Estimated by a model fitted to DFT

Compound & Space group & System & Functional & Remark & Result \\
\hline
Sc$_2$O$_3$ (scandium oxide) & Ia$\bar{3}$ & diffusion of the Fe$_{Sc}$-V$_{Sc}$ complex, bixbyite, q=-3 & surrogate HSE06 & - & migration barrier 2.39 eV \\
Al$_2$O$_3$ (alumina) & R$\bar{3}$c & Ge diffusing interstitially, corundum, q=+2 & ML-HSE06 & - & migration barrier 2.46 eV \\
cubic boron arsenide & F$\bar{4}$3m & V$_{B}$-Al$_{B}$ complex & surrogate HSE06 & - & E$_{bind}$ (Al$_{B}$ (q = 0) + V$_{B}$ (q = -1) → (Al$_{B}$-V$_{B}$) (q = -1), positive = bound) 0.56 eV \\
CuAu-I ordered InGaAs$_2$ & - & Cl$_{i}$-C$_{As}$ complex, an ordered alloy & surrogate HSE06 & - & E$_{bind}$ (Fermi energy at the conduction band edge, positive = bound) 0.57 eV \\
HfZrO4 & Pc & C on O's site next to Ta on Zr's site, an ordered alloy & ML-HSE06 & shallow levels aren't counted & E$_c$ − ε(5−/3−) 0.02 eV \\
beta-gallium oxide & - & B$_{Ga}$-As$_{Ga}$ complex & estimated HSE06 & - & E$_{bind}$ (As$_{Ga}$ (q = +2) + B$_{Ga}$ (q = 0) → (As$_{Ga}$-B$_{Ga}$) (q = +2), positive = bound) 0.31 eV \\
2H-tungsten diselenide & - & Li$_{i}$-Co$_{i}$ complex & ML-predicted HSE06 & - & E$_{bind}$ (neutral pair from neutral constituents, positive = bound) 0.05 eV \\
bixbyite indium oxide & - & Mn$_{i}$-Sn$_{In}$ complex & estimated HSE06 & - & E$_{bind}$ (neutral pair from neutral constituents, positive = bound) -0.01 eV \\
wurtzite gallium nitride & P6$_3$mc & C$_{i}$-Sc$_{Ga}$ complex & ML-estimated HSE06 & - & E$_{bind}$ (Sc$_{Ga}$ (q = 0) + C$_{i}$ (q = 0) → (Sc$_{Ga}$-C$_{i}$) (q = 0), positive = bound) 0.48 eV \\
HfO2 & Pca21 & Mo on Hf's site next to Sn on Hf's site & ML-estimated HSE06 & - & E$_{bind}$ (Mo$_{Hf}$ (q = -1) + Sn$_{Hf}$ (q = 0) → (Mo$_{Hf}$-Sn$_{Hf}$) (q = -1), positive = bound) 0.05 eV \\
YOF & R-3m & Be migration by the interstitial mechanism, rhombohedral, charge +2 & surrogate r2SCAN & - & migration barrier 1.19 eV \\
ZnSe & F-43m & Pd migration by the interstitial mechanism, zinc-blende, charge 0 & ML-predicted r2SCAN & - & migration barrier 0.46 eV \\
GaP (gallium phosphide) & F$\bar{4}$3m & Pt diffusing interstitially, zinc-blende, q=0 & surrogate r2SCAN & - & migration barrier 0.65 eV \\
cubic yttrium oxide & - & Be$_{i}$-Ga$_{Y}$ complex & ML-predicted HSE06 & - & E$_{bind}$ (Ga$_{Y}$ (q = -2) + Be$_{i}$ (q = 0) → (Ga$_{Y}$-Be$_{i}$) (q = -2), positive = bound) 0.96 eV \\
2H-aluminum nitride & - & Se$_{N}$-O$_{N}$ complex & estimated HSE06 & - & E$_{bind}$ (O$_{N}$ (q = -1) + Se$_{N}$ (q = +1) → (O$_{N}$-Se$_{N}$) (q = 0), positive = bound) 1.28 eV \\
cubic gallium arsenide & - & Li$_{Ga}$-Cd$_{Ga}$ complex & ML-predicted HSE06 & - & E$_{bind}$ (Fermi energy at the conduction band edge, positive = bound) -0.59 eV \\
B4 zinc oxide & - & Mg$_{Zn}$-Be$_{Zn}$ complex & ML-predicted HSE06 & shallow levels aren't counted & ε(0/+) − E$_v$ 0.13 eV \\
β-silicon nitride & - & Nb$_{Si}$-C$_{Si}$ complex & surrogate HSE06 & - & E$_{bind}$ (C$_{Si}$ (q = -2) + Nb$_{Si}$ (q = -2) → (C$_{Si}$-Nb$_{Si}$) (q = -4), positive = bound) 1.25 eV \\
h-BN & P6_3/mmc & Sc incorporated on the B sublattice neighboring Zn incorporated on the B sublattice & surrogate HSE06 & shallow levels aren't counted & ε(0/+) − E$_v$ 0.72 eV \\
low quartz (silica) & - & Zn$_{Si}$-S$_{O}$ complex & estimated HSE06 & - & E$_{bind}$ (S$_{O}$ (q = 0) + Zn$_{Si}$ (q = -1) → (S$_{O}$-Zn$_{Si}$) (q = -1), positive = bound) 2.37 eV \\
4H-silicon carbide & - & Ni$_{Si}$-Cl$_{C}$ complex & ML-predicted HSE06 & shallow levels aren't counted & ε(0/+) − E$_v$ 2.29 eV \\
GeO2 & P3121 & Sb migration by the interstitial mechanism, α-quartz, charge -1 & ML-estimated HSE06 & - & migration barrier 1.23 eV \\
cuprite (cuprous oxide) & - & Y$_{Cu}$-Si$_{O}$ complex & ML-HSE06 & - & E$_{bind}$ (Si$_{O}$ (q = 0) + Y$_{Cu}$ (q = 0) → (Si$_{O}$-Y$_{Cu}$) (q = 0), positive = bound) 0.28 eV \\
cubic indium phosphide & F$\bar{4}$3m & V$_{P}$-Mo$_{In}$ complex & estimated HSE06 & shallow levels aren't counted & ε(−/0) − E$_v$ 1.21 eV \\
hexagonal La2O3 & P-3m1 & S on O's site next to interstitial K & surrogate HSE06 & - & E$_{bind}$ (S$_{O}$ (q = 0) + K$_{i}$ (q = +1) → (S$_{O}$-K$_{i}$) (q = +1), positive = bound) 0.16 eV \\
TiO2 & P42/mnm & H migration by the interstitial mechanism, rutile, charge -1 & ML-r2SCAN & - & migration barrier 0.69 eV \\
InGaZnO4 & P2/m & Si on O's site next to Ta on Ga's site, an ordered alloy & ML-predicted HSE06 & - & E$_{bind}$ (Si$_{O}$ (q = -2) + Ta$_{Ga}$ (q = +2) → (Si$_{O}$-Ta$_{Ga}$) (q = 0), positive = bound) 2.01 eV \\
cubic diamond (carbon) & - & F$_{i}$-Ga$_{C}$ complex & ML-HSE06 & - & E$_{bind}$ (Ga$_{C}$ (q = 0) + F$_{i}$ (q = -1) → (Ga$_{C}$-F$_{i}$) (q = -1), positive = bound) 1.02 eV \\
GaSb (gallium antimonide) & F$\bar{4}$3m & F diffusing interstitially, zinc-blende, q=-1 & ML-estimated r2SCAN & - & migration barrier 0.9 eV \\
diamond-cubic germanium & Fd$\bar{3}$m & Ge$_{i}$-F$_{i}$ complex & ML-HSE06 & shallow levels aren't counted & E$_c$ − ε(−/+) 0.05 eV \\
m-zirconia & - & N$_{i}$-Sr$_{Zr}$ complex & surrogate HSE06 & - & E$_{bind}$ (Sr$_{Zr}$ (q = 0) + N$_{i}$ (q = +3) → (Sr$_{Zr}$-N$_{i}$) (q = +3), positive = bound) 0.95 eV \\
ceria (CeO2) & Fm-3m & Nb on Ce's site next to Si on Ce's site & ML-estimated HSE06 & shallow levels aren't counted & ε(0/+) − E$_v$ 3.19 eV \\